Estimates for ideal, clean interfaces

## film of cubic YB12(100) on orthorhombic Ag2O3(010)
ML-r2SCAN+rVV10 results
remark: this method failed a lab check: work of separation
work of separation: 7.3 J/m^2

## Fm-3m PbF2(111) on P2/c ScNbO4(010)
ML-r2SCAN+rVV10 results
work of separation: 0.9 J/m^2

## film of ζ-Fe2N-type W2C(010) on tetragonal AgAlSe2(101)
ML-r2SCAN+rVV10 results
remark: this method failed a lab check: work of separation
work of separation: 2.3 J/m^2

## In(101) on Mo5Si3(101) (W5Si3 structure)
ML-r2SCAN+rVV10 results
remark: this method has passed no lab check, and failed one on pairs that react
work of separation: 2.3 J/m^2

## Cmcm ScSi(001) on P-3m1 TiSe2(0001)
ML-r2SCAN+rVV10 results
work of separation: 1 J/m^2

## P63/mmc MnAs(10-10) on P63/mmc Ti(10-10)
ML-r2SCAN+rVV10 results
work of separation: 3.3 J/m^2

## film of cubic V3Ge(111) on tetragonal HfH2(101)
ML-r2SCAN+rVV10 results
work of separation: 3.2 J/m^2

## film of cubic ScAl3(111) on orthorhombic Ag3Sn(001)
ML-r2SCAN+rVV10 results
work of separation: 1.9 J/m^2

## film of trigonal Co2AlSi2(11-20) on trigonal BiPO4(10-10)
ML-r2SCAN+rVV10 results
remark: this method failed a lab check: work of separation
work of separation: 1.1 J/m^2

## film of monoclinic CuAl(11-2) on body-centered cubic Mo(110)
ML-r2SCAN+rVV10 results
work of separation: 4.1 J/m^2

## film of tetragonal V3B2(110) on orthorhombic PtSi(101)
ML-r2SCAN+rVV10 results
work of separation: 4.5 J/m^2

## C2/m Ni3Sn4(100) on P63/mmc V2AlC(0001)
ML-r2SCAN+rVV10 results
work of separation: 3.8 J/m^2